Ag3SnSe3 (R-3, no. 148), neutral vacancy on the Se sublattice
functional: ML-r2SCAN+rVV10
vacancy-induced change in total magnetic moment: 0.00 Bohr magnetons